Predictions of a model fitted to DFT for real and hypothetical materials (not calculations)

Pr2HfO4Te (space group P21/c, #14)
functional: ML-r2SCAN shifted to the HSE06 gap
onset of direct absorption at 10 per μm: 3.11 eV

K3Hf2Cu4Ag3W3O18 (space group C2/m)
functional: ML-r2SCAN + SOC
conduction spin splitting: 0.0 meV